Neural-network predictions for materials that may not exist.

Mg2In12SbAs [C2/m] by ML-r2SCAN -> absorptance averaged over the solar spectrum in the opaque limit 17 %